Surrogate-model predictions

Crystal, Method, Remark, Result
MgPd(100) deposited on Ba2PCl(10-14), ML-estimated r2SCAN+rVV10, this method failed a lab check: work of separation, work of interfacial separation 1.65 J m-2
Nb2C(201) deposited on Tm(0001), ML-estimated r2SCAN+rVV10, -, work of interfacial separation 3.7 J m-2
Im-3m Ta(100) on Fm-3m LiF(100), ML-estimated r2SCAN+rVV10, this method failed a lab check: work of separation, work of interfacial separation 0.38 J m-2
Re(0001) deposited on WSi2(001), ML-estimated r2SCAN+rVV10, -, work of interfacial separation 4.47 J m-2
SiC(110) (F-43m) deposited on Ag3PO4(110), ML-estimated r2SCAN+rVV10, -, work of interfacial separation 2.67 J m-2
Pm-3m TbHg(110) on I4/mmm Cs2HgO2(110), ML-estimated r2SCAN+rVV10, this method failed a lab check: work of separation, work of interfacial separation 1.55 J m-2
IrSi(011) deposited on Ir(111), ML-estimated r2SCAN+rVV10, -, work of interfacial separation 3.85 J m-2
TaSb2(20-1) deposited on Ni2Ge(100), ML-estimated r2SCAN+rVV10, -, work of interfacial separation 2.03 J m-2
YbIn(110) deposited on cubic C(100), ML-estimated r2SCAN+rVV10, this method failed a lab check: work of separation, work of interfacial separation 2.65 J m-2
Ce(111) coating on NbB(010), ML-estimated r2SCAN+rVV10, "this method has passed no lab check, and failed one on pairs that react", work of separation (WoS) 3.42 J m-2
Fe(110) deposited on GaAs(111)B, ML-estimated r2SCAN+rVV10, this method failed a lab check: work of separation, work of interfacial separation 2.62 J m-2
Rb2PtC2(10-10) deposited on Si(100), ML-estimated r2SCAN+rVV10, -, work of interfacial separation 1.04 J m-2
CuAu(101) coating on LaPO4(001), ML-estimated r2SCAN+rVV10, this method failed a lab check: a work of adhesion's change between two substrates, work of separation (WoS) 0.7 J m-2
I4/mmm ZrAl3(001) on C2/m Ni3Sn4(001), ML-estimated r2SCAN+rVV10, -, work of interfacial separation 2.75 J m-2
SrSn(010) deposited on Ni(110), ML-estimated r2SCAN+rVV10, -, work of interfacial separation 1.99 J m-2
R-3m LiPb(10-11) on P2/c InTaO4(010), ML-estimated r2SCAN+rVV10, this method failed a lab check: work of separation, work of interfacial separation 1.87 J m-2
CoAl(110) coating on corundum-structured In2O3(11−20), ML-estimated r2SCAN+rVV10, this method failed a lab check: a work of adhesion's change between two substrates, work of separation (WoS) 2.19 J m-2
A15 W(111) deposited on KNdS2(0001), ML-estimated r2SCAN+rVV10, this method failed a lab check: work of separation, work of interfacial separation 0.64 J m-2
Sc2S3(001) deposited on Sr2GeSe4(010), ML-estimated r2SCAN+rVV10, -, work of interfacial separation 0.7 J m-2
Hf5Si3(0001) deposited on Nd2O2Se(0001), ML-estimated r2SCAN+rVV10, this method failed a lab check: work of separation, work of interfacial separation 1.94 J m-2
C2/m Ni3Sn4(100) on P41212 MgAs4(101), ML-estimated r2SCAN+rVV10, this method failed a lab check: work of separation, work of interfacial separation 1.42 J m-2
AgMg(110) on TaN-ended TaN(11−21) (ε-TaN structure), ML-estimated r2SCAN+rVV10, "this method has passed no lab check, and failed one on pairs that react", work of separation (WoS) 2.16 J m-2
ZrSiS(001) deposited on AlInP2(001) [zincblende (100)], ML-estimated r2SCAN+rVV10, this method failed a lab check: work of separation, work of interfacial separation 0.39 J m-2
Pd13Te3(100) deposited on ThSe(100), ML-estimated r2SCAN+rVV10, -, work of interfacial separation 2.8 J m-2
I4/mmm NbGa3(001) on F-43m ScAuSn(110), ML-estimated r2SCAN+rVV10, this method failed a lab check: work of separation, work of interfacial separation 2.48 J m-2
InN(10-10) deposited on AlInN2(100) [wurtzite (11-20)], ML-estimated r2SCAN+rVV10, -, work of interfacial separation 1.99 J m-2
Pm-3m YZn(111) on Pm-3m TbZn(111), ML-estimated r2SCAN+rVV10, -, work of interfacial separation 2.98 J m-2
C2/c Cu6Sn5(100) on Fm-3m Ca(100), ML-estimated r2SCAN+rVV10, -, work of interfacial separation 1.85 J m-2
Pm-3m Ba3SnO(100) on Pm-3m BaMoO3(110), ML-estimated r2SCAN+rVV10, -, work of interfacial separation 1.33 J m-2
I-42d ZnCN2(110) on Cmcm KCuO2(110), ML-estimated r2SCAN+rVV10, -, work of interfacial separation 0.52 J m-2
Sr(0001) deposited on Os(10-10), ML-estimated r2SCAN+rVV10, -, work of interfacial separation 2.79 J m-2
YGe3(021) deposited on MgGeAs2(100), ML-estimated r2SCAN+rVV10, this method failed a lab check: work of separation, work of interfacial separation 1.16 J m-2